Neural-network predictions for materials that may not exist (not calculations):

Calculations on MgPo in F-43m with ML-r2SCAN+SOC yield a r2SCAN band gap with spin-orbit coupling of 0.93 eV.
Calculations on NbSeO5 in P1 with ML-r2SCAN+SOC yield a r2SCAN band gap with spin-orbit coupling of 3.16 eV.
With ML-r2SCAN+SOC, we obtain for Li2AgCuS2 in Ibam a r2SCAN band gap with spin-orbit coupling of 2.04 eV.
With ML-r2SCAN+SOC, we obtain for Cs3K3Ge2Te6 in P-1 a r2SCAN band gap with spin-orbit coupling of 1.56 eV.
With ML-r2SCAN+SOC, we obtain for BaMgSi21Ge4 in P-62m a r2SCAN band gap with spin-orbit coupling of 0.34 eV.
Calculations on cesium mercury chloride (Cs10Hg3Cl16) in I4/m with ML-r2SCAN+SOC yield a r2SCAN band gap with spin-orbit coupling of 3.22 eV.
With ML-r2SCAN+SOC, we obtain for C5Na4CuN3O in Pnma a r2SCAN band gap with spin-orbit coupling of 2.83 eV.
With ML-r2SCAN+SOC, we obtain for sodium strontium phosphide (Na3SrP2) in C2/m a r2SCAN band gap with spin-orbit coupling of 0.92 eV.
Calculations on Tl4In2S9 in P2/m with ML-r2SCAN+SOC yield a r2SCAN band gap with spin-orbit coupling of 0.75 eV.
Calculations on potassium calcium cadmium antimonide (K2CaCdSb2) in P-4m2 with ML-r2SCAN+SOC yield a r2SCAN band gap with spin-orbit coupling of 0.94 eV.
With ML-r2SCAN+SOC, we obtain for MgBaPH in P3m1 a r2SCAN band gap with spin-orbit coupling of 2.15 eV.
Calculations on calcium cadmium palladium oxide (Ca3Cd3PdO8) in R-3m with ML-r2SCAN+SOC yield a r2SCAN band gap with spin-orbit coupling of 1.73 eV.
Calculations on potassium cesium silver bromide (KCsAgBr3) in Cc with ML-r2SCAN+SOC yield a r2SCAN band gap with spin-orbit coupling of 3.10 eV.
With ML-r2SCAN+SOC, we obtain for Ac4Te2SeS3 in P21 a r2SCAN band gap with spin-orbit coupling of 1.47 eV.
With ML-r2SCAN+SOC, we obtain for RbAg3OBr2 in Immm a r2SCAN band gap with spin-orbit coupling of 0.76 eV.
With ML-r2SCAN+SOC, we obtain for Na2SiTe2S in C2/m a r2SCAN band gap with spin-orbit coupling of 1.76 eV.
Calculations on potassium magnesium fluoride (K4MgF6) in P-62m with ML-r2SCAN+SOC yield a r2SCAN band gap with spin-orbit coupling of 7.11 eV.
Calculations on BiB2O4H in P32 with ML-r2SCAN+SOC yield a r2SCAN band gap with spin-orbit coupling of 3.78 eV.
With ML-r2SCAN+SOC, we obtain for FrNaPtO3 in Cmcm a r2SCAN band gap with spin-orbit coupling of 0.95 eV.
With ML-r2SCAN+SOC, we obtain for BeHg4S5 in I-4m2 a r2SCAN band gap with spin-orbit coupling of 0.30 eV.
Calculations on barium aluminum tin nitride (BaAlSnN3) in P21 with ML-r2SCAN+SOC yield a r2SCAN band gap with spin-orbit coupling of 2.08 eV.
With ML-r2SCAN+SOC, we obtain for rubidium lithium hafnium sulfide (RbLiHfS3) in P21/m a r2SCAN band gap with spin-orbit coupling of 2.09 eV.
Calculations on SbAs2F11 in P21/c with ML-r2SCAN+SOC yield a r2SCAN band gap with spin-orbit coupling of 4.94 eV.
With ML-r2SCAN+SOC, we obtain for ZnMgPo2 in R3m a r2SCAN band gap with spin-orbit coupling of 0.00 eV.
With ML-r2SCAN+SOC, we obtain for magnesium beryllium selenide (MgBe2Se3) in Cmc21 a r2SCAN band gap with spin-orbit coupling of 3.72 eV.
With ML-r2SCAN+SOC, we obtain for C6H8BaO10S2 in P-1 a r2SCAN band gap with spin-orbit coupling of 3.51 eV.
With ML-r2SCAN+SOC, we obtain for Fr3B6H12Te4Br in P63mc a r2SCAN band gap with spin-orbit coupling of 3.76 eV.
Calculations on C14H14N2O4S in P-1 with ML-r2SCAN+SOC yield a r2SCAN band gap with spin-orbit coupling of 2.41 eV.
With ML-r2SCAN+SOC, we obtain for CsSbO3 in R-3 a r2SCAN band gap with spin-orbit coupling of 3.49 eV.
With ML-r2SCAN+SOC, we obtain for SnK2GeP2 in P3m1 a r2SCAN band gap with spin-orbit coupling of 0.86 eV.
With ML-r2SCAN+SOC, we obtain for strontium phosphide in P-3m1 a r2SCAN band gap with spin-orbit coupling of 1.21 eV.
Calculations on calcium zirconium oxide (CaZr15O31) in P1 with ML-r2SCAN+SOC yield a r2SCAN band gap with spin-orbit coupling of 4.25 eV.